According to ML-r2SCAN, the (1 1 0) surface of WNi12Ge3 (Im-3m, #229) has a surface energy γ of 2.2 J m-2. At the ML-HSE06 + spin-orbit coupling level, a GaAs0.6875Sb0.3125/Al0.25Ga0.75As0.375Sb0.625 heterostructure (substrate: InP(001)) (remark: this method failed a lab check) shows a conduction band offset (Al0.25Ga0.75As0.375Sb0.625 relative to GaAs0.6875Sb0.3125) of 0.4 eV. According to ML-r2SCAN, HgBeS2 (I-42d, #122) has an ε(0) of 14. At the ML-r2SCAN level, Ag3Sb4S8 (P4_2/mmc, #131) shows a plasma energy ħω_p of 2.1 eV. According to ML-r2SCAN+rVV10 with HSE06 band edges, the H interstitial in AgIn3P2Se2 (P-4m2, #115) (Δμ at the growth limit of lowest defect ΔH_f) (remark: further charges may be stable) has a defect formation energy E^f for a mid-gap Fermi level of 1.2 eV. According to ML-r2SCAN, the (1 0 0) surface of Ti3Sn3W4O24 (Pc, #7) has a surface energy γ of 0.8 J m-2. According to ML-HSE06, amorphous Ge51Mg32Ta11Al6 oxide (remark: a learned potential made the glass) has a predicted bandgap with tail states of 4.7 eV. According to ML-r2SCAN, K2TlBiF6 (R3) has a compression modulus of 23 GPa. According to ML-r2SCAN, Ti3ZrC2 (P6_3/mmc, #194) has an average linear thermal expansion coefficient at 300 K of 6 ×10⁻⁶ K⁻¹. According to ML-r2SCAN+rVV10, glassy B28.7Zr7.2Si4O49.3N10.8 (remark: a learned potential made the glass) has a gravimetric density of 2.8 g cm⁻³. At the ML-r2SCAN+rVV10 with HSE06 band edges level, the Al(111)/SnO2(100) interface shows a Schottky barrier to the conduction band of -0.6 eV. At the ML-r2SCAN level, MnZn3CuBi2O9 (I4/mmm, #139) shows a shear modulus G of 49 GPa. At the ML-r2SCAN with HSE06 band edges level, BeTe(001) contacted by Y2C (remark: this method failed a lab check) shows a Schottky barrier to the conduction band of 1.0 eV. According to ML-r2SCAN+rVV10 with HSE06 band edges, O substituting for S in SnS2 (P-3m1, #164) (Δμ at the growth limit of lowest defect ΔH_f) (remark: further charges may be stable) has a defect formation energy E^f for a mid-gap Fermi level of 0.7 eV. According to ML-r2SCAN+rVV10 with HSE06 band edges, BaMoO4(001) [I4_1/a] on a ScN(100) [Fm-3m] substrate has a valence band offset (BaMoO4 relative to ScN) of -3.9 eV. At the ML-r2SCAN+D3 level, glassy Se-As-Te (26 at.% As and 25 at.% Te, balance Se) (remark: a learned potential made the glass) shows a predicted energy gap excluding band tails of 1.3 eV. According to an ML model of the study of adsorption in HSE06 (starting from r2SCAN's structures), the (1 0 0) surface of LaLiRh5CuAu4In20 (Cm, #8) has an OH adsorption energy (HSE06) of -0.7 eV. According to ML-r2SCAN, the (1 0 1) surface of HfZr2C3 (Immm, #71) has a work function of 3.0 eV. At the ML-r2SCAN with HSE06 band edges level, a Cd-on-Se antisite in CdBe2Se3 (Cc, #9) (remark: further charges may be stable) shows a trap level E_t − E_v (0/-1) of 2.7 eV. At the ML-r2SCAN level, SrNi4B (Imma) shows a compression modulus of 130 GPa. At the ML-r2SCAN level, SrNb2O5 (I4/mmm, #139) shows a formation energy from the elements of -2.9 eV per atom. According to ML-HSE06, BaSn2BrF5 (Pmma) has an electronic part of the relative permittivity (ε_el) of 3.3. According to an ML model of a dielectric-dependent hybrid + spin-orbit coupling, a β-La0.25In1.75O3/β-In0.25Ga1.75O3 heterostructure (substrate: β-In0.5Ga1.5O3(001)) (remark: this method failed a lab check) has a valence band offset (β-La0.25In1.75O3 relative to β-In0.25Ga1.75O3) of 0.3 eV. At the ML-r2SCAN level, amorphous Hf63Al24Zr8La5 oxynitride with 12% N (remark: a learned potential made the glass) shows a static relative permittivity ε_r of 19.